Machine-learning estimates, not calculations

P63/m Nb3Se4(10-10) on Im-3m Li(110) was studied in ML-estimated r²SCAN+rVV10, where its ideal work of separation (W<sub>sep</sub>) equals 1.7 J/m^2.
Within ML-estimated r²SCAN+rVV10, rhombohedral Ti<sub>8</sub>C<sub>5</sub>(0001) on top of 6H SiC(0001)B (remark: this method failed a lab check: work of separation) is found to have an ideal work of separation (W<sub>sep</sub>) of 7.5 J/m^2.